Machine-learning estimates, not calculations

Im-3m Mo(110) on Fd-3m LiGa(110) by ML-r2SCAN+rVV10 => work of separation 3.46 J/m²
film of MoSi2(101) on FeAl6(001) by ML-r2SCAN+rVV10 => work of separation 2.98 J/m²
film of HfN(100) on Ca4P2O(001) by ML-r2SCAN+rVV10 (remark: this method failed a lab check: work of separation) => work of separation 0.86 J/m²
film of Ta2N(0001) on Ir3Si(101) by ML-r2SCAN+rVV10 => work of separation 6.68 J/m²
film of RuB2(110) on MgGeN2(010) by ML-r2SCAN+rVV10 (remark: this method failed a lab check: work of separation) => work of separation 2.64 J/m²
film of cubic TaN(100) on tetragonal HfO2(001) by ML-r2SCAN+rVV10 (remark: this method failed a lab check: work of separation) => work of separation 2.17 J/m²
film of ScGe(111) on cubic La(100) by ML-r2SCAN+rVV10 => work of separation 1.88 J/m²
film of FePt(001) on VRh3(110) by ML-r2SCAN+rVV10 => work of separation 5.3 J/m²
P63/mmc Zr3Al3C5(0001) on F-43m ZnTe(111)B by ML-r2SCAN+rVV10 (remark: this method failed a lab check: work of separation) => work of separation 1.22 J/m²
film of LaZn5(10-10) on MgGeAs2(110) by ML-r2SCAN+rVV10 (remark: this method failed a lab check: work of separation) => work of separation 1.96 J/m²
film of Cs(110) on Y5Ge3(10-10) by ML-r2SCAN+rVV10 => work of separation 0.69 J/m²
Immm Sr2PdO3(101) on Fm-3m CaF2(111) by ML-r2SCAN+rVV10 => work of separation 0.67 J/m²
film of cubic GaN(100) on rhombohedral LaAlO3(11-20) by ML-r2SCAN+rVV10 => work of separation 2.93 J/m²
Pnma AlO2H(100) on Pnma ScAlO3(001) by ML-r2SCAN+rVV10 => work of separation 1.94 J/m²
film of RuSi(110) on SiGe(110) by ML-r2SCAN+rVV10 => work of separation 2.94 J/m²
film of ZrSi2(010) on FeNi3(100) by ML-r2SCAN+rVV10 => work of separation 6.19 J/m²
film of V2GaC(0001) on LaRh2(100) by ML-r2SCAN+rVV10 => work of separation 3.85 J/m²
film of NiSi(001) on Sn(100) by ML-r2SCAN+rVV10 => work of separation 1.84 J/m²
MgWO4(010)–Pt3Sn(111) interface by ML-r2SCAN+rVV10 (remark: this method failed a lab check: a work of adhesion's change between two substrates) => work of separation 0.66 J/m²
film of Ti3Al(0001) on PdCu3(110) by ML-r2SCAN+rVV10 => work of separation 4.23 J/m²
film of ScGe(010) on Nd2O3(01-11) by ML-r2SCAN+rVV10 (remark: this method failed a lab check: work of separation) => work of separation 1.44 J/m²
film of ZrSi(010) on LaPt2(110) by ML-r2SCAN+rVV10 => work of separation 2.89 J/m²
film of Al4C3(0001) on Ca4P2O(001) by ML-r2SCAN+rVV10 => work of separation 0.77 J/m²
film of fcc Co(100) on Zr5Te4(110) by ML-r2SCAN+rVV10 => work of separation 1.89 J/m²
NaF(001)–Al(001) interface by ML-r2SCAN+rVV10 (remark: this method failed a lab check: a work of adhesion's change between two substrates) => work of separation 0.28 J/m²
film of Cu2SnTe3(101) on Ni(100) by ML-r2SCAN+rVV10 => work of separation 2.43 J/m²
film of Ti8C5(01-12) on V3B4(001) by ML-r2SCAN+rVV10 => work of separation 6.03 J/m²
film of Co2MnGe(100) on TiAlN2(001) [rock salt (100)] by ML-r2SCAN+rVV10 => work of separation 4.77 J/m²
film of TaS2(0001) on ZnSe(110) by ML-r2SCAN+rVV10 (remark: this method failed a lab check: work of separation) => work of separation 0.25 J/m²
film of YIr2(111) on Bi(01-12) by ML-r2SCAN+rVV10 => work of separation 2.44 J/m²
Cmcm ZrSi2(010) on P63/mmc Tb(0001) by ML-r2SCAN+rVV10 => work of separation 3.52 J/m²
Ibam SiS2(100) on R-3c InBO3(10-11) by ML-r2SCAN+rVV10 => work of separation 0.28 J/m²